Rough figures, taken from calculations and perturbed at random

[approximate HSE06] m-HfO2, F substituting for O immediately neighbouring H at an interstitial site: binding energy for E_F pinned at mid-gap = -0.04 eV
[approximate HSE06] 4H-SiC, nearest-neighbor pair of a N atom occupying a C site and a Cl_C substitution: binding energy (attraction positive) for Cl_C(0) + N_C(+1) → Cl_C–N_C(+1) = 0.66 eV
[approximate HSE06] wurtzite GaN, complex of C occupying one Ga site and Sc occupying one Ga site at nearest-neighbour separation: +1/0 charge-state transition energy above the VBM = 3.91 eV
[approximate HSE06] β-Ga2O3 [C2/m], Al substituting for Ga next to substitutional N on the O sublattice (remark: Al_Ga–N_O(+5) may not be converged; Al_Ga–N_O(+4) has rearranged away from the named sites; the host may rearrange around Al_Ga–N_O(+4); the host may rearrange around Al_Ga–N_O(+5)): +5/+4 level, VBM-referenced = 0.32 eV
[approximate HSE06] α-Al2O3, complex of the O vacancy and a vacant O site: (0/-1) level measured from the valence band maximum = 7.53 eV
[approximate HSE06] diamond cubic Si, Pt_Si-Sb_Si complex: binding energy (positive if they attract) (Pt_Si(0) + Sb_Si(+1) → Pt_Si–Sb_Si(+1)) = -0.08 eV